Machine-learning estimates for materials that may not exist (not simulated directly)

ML-r²SCAN run on (001) Co4CuGa3 surface [P4/mmm] finished: surface energy = 2.06 J/m2
ML-r²SCAN run on ZrZn15Au4 [P4/mmm], (113) surface finished: surface energy = 1.04 J/m2
ML-r²SCAN run on (111) In2NiO4Sb surface [P1] finished: surface energy = 0.41 J/m2
ML-r²SCAN run on (111) GeRe3 surface [Pm-3n] finished: surface energy = 1.91 J/m2
ML-r²SCAN run on (110) Gd4NO6Pr4Ti surface [Pm-3m] finished: surface energy = 1.10 J/m2
ML-r²SCAN run on YIr3Ge2 [P6/mmm], (11-21) surface finished: surface energy = 1.51 J/m2
ML-r2SCAN+rVV10 run on Mg5Te4S [R3m], (11-20) surface finished: surface energy = 0.45 J/m2
ML-r²SCAN run on (102) AlCoGa surface [Pnma] finished: surface energy = 1.60 J/m2